Estimated by a model fitted to DFT

Crystal  System  Method  Result
β-Si3N4  nearest-neighbor pair of the Si vacancy and a Hf_Si substitution  ML-predicted HSE06  binding energy associated with Hf_Si(0) + v_Si(0) + h⁺ → Hf_Si–v_Si(+1) 1.46 eV
4H-SiC  Zr_Si + V_Si complex in charge state +4  estimated r2SCAN  kinetic barrier to long-range diffusion 4.1 eV
monoclinic HfO2  nearest-neighbor pair of a Fe_i interstitial and a Na_Hf substitution  ML-estimated HSE06  binding energy in the neutral charge state 6.97 eV
rutile SnO2  Ga_Sn substitutional defect with interstitial Fe as its nearest neighbour  surrogate HSE06  binding energy for all-neutral constituents 2.92 eV